Learned estimates of DFT results for possibly hypothetical materials (not simulated directly)

Calculations on a neutral missing Fe atom in NbFeSb half-Heusler (iron-rich environment) with ML-r²SCAN yield an energy of formation with atoms fixed at their unrelaxed positions of 2.5 eV.

Calculations on Mg2Po3O8 (space group C2/m) with ML-r²SCAN yield a stiffness coefficient c33 of 161 GPa.

Calculations on Sr2PtZn3As4 (space group P42/nnm) with ML-r²SCAN yield an interband ε_2 at 5 eV of 9.

With ML-r2SCAN+rVV10, we obtain for CdFe2SnO6 (space group Pmn21) a net spin moment of 0.00 μB/atom.

With ML-r²SCAN, we obtain for HfNb3Zn8 (space group R3m) a cohesive energy including spin-orbit coupling of 3.3 eV per atom.

Calculations on SrCu3O4 (space group Pm-3n) with ML-r²SCAN yield a shear wave velocity of 3.4 km/s.

Calculations on a neutral O vacancy in Ba3PtO5 (space group I4/mcm) (O-rich) with ML-r²SCAN yield an energy of formation with atoms fixed at their unrelaxed positions of 3.0 eV.

Calculations on WIr6 (space group P63/m) with ML-r²SCAN yield a net magnetization of 0.02 T.

Calculations on MgSnS3 (space group Cm) with ML-r²SCAN yield an isochoric specific heat capacity (298 K) of 0.47 J/g·K.

Calculations on Al2InSn (space group P4/mmm) with ML-r²SCAN yield a bandwidth of hyperbolic dispersion of 0.00 eV.

With ML-r²SCAN, we obtain for ZnIr2In3 (space group P4/mmm) a Debye temperature θ_D of 239 K.

With ML-r²SCAN, we obtain for Al15Fe13Co2Au9 (space group Fmmm) an opaque-surface solar absorptance α_sol of 41 %.